# Output of a DFT surrogate for real and hypothetical materials (not first-principles results)

Formula	Symmetry	Functional	Largest longitudinal piezoelectric stress constant [C m⁻²]
Zn2TaMg14La8P7N32	P312	ML-r2SCAN meta-GGA	0.85
UNa2F6	P-62m	ML-r²SCAN+U and HSE06	0.33
Ag3La3Sb4	I-43d	ML-r2SCAN meta-GGA	0.38
Ag8GaAl3B4Se16	I-4	ML-r²SCAN+rVV10 and r²SCAN	0.28
Fe3V5MnSe8S4	P1	ML-r²SCAN+U and HSE06	0.30
Cr2YBa3O8	P1	ML-r²SCAN+U and HSE06	0.78
AlGa7As8	F-43m	ML-r2SCAN meta-GGA	0.26
HgCa2As3S12	Fdd2	ML-r2SCAN meta-GGA	0.25